Ru6HfP4 (P-6m2, hexagonal), (0001) surface by ML-r2SCAN => E_ads(O) from r2SCAN -1.12 eV
Al5GaRu6 (Cmmm, orthorhombic), (132) surface by ML-r2SCAN => workfunction 4.75 eV
K2Cd2Se3O12 (P2_12_12_1, orthorhombic) by ML-r2SCAN => hole mass 14.0 m0
Tm6Ta5Ti2 (R-3m, rhombohedral) by ML-r2SCAN => formation energy per atom 0.11 eV/atom